Properties predicted by machine learning for real and hypothetical materials

ML-r2SCAN+rVV10 with HSE06 band edges run on tetragonal GeO2 (110)/Cu2SiS3 (010) junction, lattice match 2 finished: valence offset (film less substrate) = -2.8 eV
an ML model of a learned potential run on amorphous PtGeSbS (atomic ratio Pt:Ge:Sb:S = 8:24:6:62) finished: density = 3.0 g/cm³
ML-DFT-r2SCAN run on a-ZrO2 covered by Fe3Ir, with 4.5 interfacial O atoms per nm² (remark: a learned potential made the glass) finished: unrelaxed work of separation = 2.8 J/m²
ML-r2SCAN+rVV10 run on Ge3SSe2 [No. 62] finished: bulk modulus = 29 GPa
ML-DFT-r2SCAN run on La3Ga4CoCu5Si2 [No. 1] finished: plasma frequency = 3.0 eV
ML-r2SCAN+rVV10 run on amorphous Al45W28Zr19B8 oxide (remark: a learned potential made the glass) finished: formation energy = -2.9 eV/atom
ML-DFT-HSE06 run on CsNaSiF6 [No. 149] finished: predicted band gap = 9.2 eV
ML-DFT-r2SCAN run on TaTi8Sn9Pd8 [P4/mmm], (110) surface finished: adsorption energy of Cl by r2SCAN = -2.2 eV